# ML estimates for possibly hypothetical materials (not calculations)

formula, space group, method, Abbe value
RbPu2Cl7, Cmmm, ML-r2SCAN+rVV10 shifted to the HSE06 gap, 39.4
CaS2O7, P-1, ML-r2SCAN shifted to the HSE06 gap, 79
CsNa2LiH4, "Cmcm, orthorhombic", ML-r2SCAN shifted to the HSE06 gap, 20.1
SrB2S4, "P2_1/c, monoclinic", ML-r2SCAN shifted to the HSE06 gap, 23.3
C7H13Br3HgN2, Cc, ML-r2SCAN+rVV10 shifted to the HSE06 gap, 23.6
CuAlO(VO4), "P2_1/c, monoclinic", ML-r2SCAN shifted to the HSE06 gap, 24.2
Rb3TlBr4, "I4/mmm, tetragonal", ML-r2SCAN+rVV10 shifted to the HSE06 gap, 21.0
Ge3H3MnLiO6, "P2_13, cubic", ML-r2SCAN+U+rVV10 shifted to the HSE06 gap, 40.6
Cd2TiO(AsO4)2, "Cc, monoclinic", ML-r2SCAN shifted to the HSE06 gap, 30.1
Fr3SbO4, "I-42m, tetragonal", ML-r2SCAN+rVV10 shifted to the HSE06 gap, 32.7
Cs3Rb3NbSi3BO13, "P-1, triclinic", ML-r2SCAN shifted to the HSE06 gap, 49.2
Fr2CsYF6, Fm-3m, ML-r2SCAN shifted to the HSE06 gap, 82
C6H8NO3Mo, R3m, ML-r2SCAN+rVV10 shifted to the HSE06 gap, 19.4
Ge3MoO6, "P-1, triclinic", ML-r2SCAN+U shifted to the HSE06 gap, 12.6
Na3Cs3CaBr8, R-3m, ML-r2SCAN+rVV10 shifted to the HSE06 gap, 37.1
BiGa2S4, "P4/nnc, tetragonal", ML-r2SCAN shifted to the HSE06 gap, 10.4
Sr3Lu2MoO9, "P-3m1, trigonal", ML-r2SCAN shifted to the HSE06 gap, 15.7
C2HNa2ClSe2S2, P21/c, ML-r2SCAN+rVV10 shifted to the HSE06 gap, 14.7
Sc3Al5O12, "Ia-3d, cubic", ML-r2SCAN shifted to the HSE06 gap, 51.6
Cs4La3YS8, R-3m, ML-r2SCAN+rVV10 shifted to the HSE06 gap, 14.9
CdAs4O11, "Cmce, orthorhombic", ML-r2SCAN shifted to the HSE06 gap, 34.3
C15H14N2, Fdd2, ML-r2SCAN+rVV10 shifted to the HSE06 gap, 11.9
LiHgAsCl6, "C2, monoclinic", ML-r2SCAN+rVV10 with independent particles and HSE06's gap, 14.4
Ra2PaO3N, Immm, ML-r2SCAN shifted to the HSE06 gap, 23.6